Mg$_{6}$Zn$_{7}$InO$_{7}$Se$_{7}$ (R3), carriers: electrons
functional: ML-HSE06 without spin-orbit coupling, over all directions
electron effective mass: 0.4 electron masses

BSe$_{2}$ (P2$_{1}$/c)
functional: ML-r2SCAN+rVV10
electron effective mass: 1.0 electron masses

Li$_{2}$SrMg(PO$_{4}$)$_{2}$ (P2$_{1}$)
functional: ML-r²SCAN
electron effective mass: 0.5 electron masses

BaCa2Dy3Cu3Te9 (Cmcm)
functional: ML-r2SCAN+rVV10
electron effective mass: 0.5 electron masses

C2H4ClN3 (P21/c)
functional: ML-r2SCAN+rVV10
electron effective mass: 5 electron masses

BaCo$_{2}$SeS$_{2}$ (Pmmn)
functional: ML-r²SCAN
electron effective mass: 2.2 electron masses

C$_{8}$H$_{18}$B$_{2}$S$_{4}$ (C2/m)
functional: ML-r2SCAN+rVV10
electron effective mass: 2.2 electron masses

Mn$_{3}$Sb$_{4}$(N$_{2}$H$_{4}$)$_{2}$(OH)$_{2}$S$_{8}$ (P$\bar{1}$)
functional: ML-r2SCAN+rVV10
electron effective mass: 1.0 electron masses

MnAs$_{2}$Se$_{4}$ (P1)
functional: ML-r2SCAN+rVV10
electron effective mass: 0.7 electron masses

SrAl2Te4 (P4/nbm)
functional: ML-r2SCAN+rVV10
electron effective mass: 0.3 electron masses

CsRbSc6Ag4Se12 (P21)
functional: ML-r2SCAN+rVV10
electron effective mass: 1.3 electron masses

NH$_{4}$Ge(HPO$_{3}$)$_{2}$ (Cmc2$_{1}$)
functional: ML-r2SCAN+U+rVV10
electron effective mass: 1.6 electron masses

Fr$_{2}$PuBr$_{2}$Cl$_{4}$ (Cc)
functional: ML-r2SCAN+rVV10
electron effective mass: 23 electron masses

Sr3Ca2O5 (P-3m1)
functional: ML-r²SCAN
electron effective mass: 0.6 electron masses

BaLi$_{17}$Al$_{14}$Sb$_{23}$ (R3)
functional: ML-r2SCAN+rVV10
electron effective mass: 0.6 electron masses

Mg$_{3}$SiN$_{3}$H (Cmce)
functional: ML-r²SCAN
electron effective mass: 0.4 electron masses

CsCoScCl$_{6}$ (C2)
functional: ML-r2SCAN+U+rVV10
electron effective mass: 30 electron masses

Sr$_{3}$CaSb$_{2}$O (Immm)
functional: ML-r2SCAN+rVV10
electron effective mass: 0.28 electron masses

Sr$_{2}$Pd(OH)$_{6}$ (P2$_{1}$/c)
functional: ML-r2SCAN+U
electron effective mass: 5 electron masses

Si3Sn2Se10 (C2/c)
functional: ML-r2SCAN+rVV10, without spin-orbit coupling, over all directions
electron effective mass: 0.6 electron masses

K$_{2}$MgP$_{4}$PtS$_{12}$ (P$\bar{1}$)
functional: ML-r2SCAN+rVV10
electron effective mass: 2.7 electron masses

FrRb5Li2MnH12 (P-3m1)
functional: ML-r2SCAN+rVV10
electron effective mass: 1.3 electron masses

Mg$_{2}$AlSbN$_{4}$ (Pmn2$_{1}$)
functional: ML-r²SCAN
electron effective mass: 0.27 electron masses

YScAl2O6 (Pmc21)
functional: ML-r²SCAN
electron effective mass: 4 electron masses